formula & symmetry & functional & effective mass of electrons [mₑ] \\
\hline
Mg₄Sb₂O & I4/mmm, No. 139 & ML-r2SCAN+rVV10 & 0.235 \\
lithium rubidium zirconium fluoride (LiRbZrF₆) & P3̄1c, No. 163 & ML-DFT-r2SCAN & 14.7 \\
Tb₂H₁₄C₁₇O₁₈ & P6₃mc, No. 186 & ML-DFT-r2SCAN & 6.2 \\
lanthanum tungsten oxide (La₂W₄O₁₅) & P2₁/c, No. 14 & ML-DFT-r2SCAN & 5.4 \\